Estimates from a network trained on simulations for known or invented materials

At the ML-DFT (r2SCAN) level, Cu16Si7Yb6 (Cmcm) shows a cohesive energy with spin-orbit coupling of 4.13 eV/atom.